Estimates from a network trained on simulations (not simulated directly):

GaMnNa in P-62m by ML-r2SCAN → E_form -0.05 eV/atom
Sm7YC12N24 in P1 by ML-r2SCAN → E_form -0.86 eV/atom
Br4Cl6I3PbSb in P-1 by ML-r2SCAN+rVV10 → E_form -0.62 eV/atom
CaMgPbTe4Zn in Pmmm by ML-r2SCAN+rVV10 → E_form -0.90 eV/atom
strontium chromate (SrCrO4) in Cmcm by ML-r2SCAN → E_form -2.50 eV/atom
Ba3O26Si4V6 in P1 by ML-r2SCAN → E_form -2.89 eV/atom
Cu7Ge in Pbca by ML-r2SCAN+rVV10 → E_form 0.01 eV/atom
BaCu2O8P2 in P-1 by ML-r2SCAN+U → E_form -2.28 eV/atom
As2STe2 in R-3m by ML-r2SCAN → E_form -0.03 eV/atom
LiNaO3Sn in C2/m by ML-r2SCAN → E_form -1.97 eV/atom
Ca3H18InLa2Na3 in P3 by ML-PBE0 → E_form -0.43 eV/atom
HfRu5Sc4 in Cm by ML-r2SCAN → E_form -0.60 eV/atom
CeCuAsSe in P4/nmm by ML-r2SCAN → E_form -1.23 eV/atom
LuO27Sr26 in Fm-3m by ML-PBEsol → E_form -2.80 eV/atom
Ba2Pb4Te7 in R-3m by ML-r2SCAN+rVV10 → E_form -0.84 eV/atom
Ni12Pt48Tc3Ti in P-42m by ML-r2SCAN → E_form -0.14 eV/atom
Cu5Mo4 in I4/mmm by ML-r2SCAN → E_form 0.13 eV/atom
Al2As3Ga in Cc by ML-r2SCANh → E_form -0.59 eV/atom
YAl2Sn in I-4m2 by ML-r2SCAN → E_form -0.40 eV/atom
Ga11In10La15Mn2 in R-3m by ML-r2SCAN → E_form -0.63 eV/atom
C8H20N6O4S2 in P-1 by ML-r2SCAN+rVV10 → E_form -0.36 eV/atom
Sc3MnB7 in Cmcm by ML-r2SCAN → E_form -0.78 eV/atom
C26Rh6Zr21 in Fm-3m by ML-r2SCAN → E_form -0.73 eV/atom
Cs2ErGaO4 in I-4 by ML-PBE0 → E_form -2.30 eV/atom
Ga2In8SeTe8Zn2 in P-4m2 by ML-r2SCAN+rVV10 → E_form -0.39 eV/atom
ScSi2P in Fm-3m by ML-r2SCAN → E_form -0.37 eV/atom
AgCdPdRh4Sn in C2 by ML-r2SCAN → E_form -0.13 eV/atom
CN4Ti5 in I4/m by ML-r2SCAN → E_form -1.78 eV/atom
Ca2Ga4MgZn3 in P-4m2 by ML-r2SCAN → E_form -0.38 eV/atom
Ag3AuCa2Zr4 in P-4m2 by ML-r2SCAN → E_form -0.14 eV/atom
Ba2(SO4)2·H2O in P1 by ML-PBEsol → E_form -2.00 eV/atom
Cu5Ga in P21/m by ML-r2SCAN → E_form -0.06 eV/atom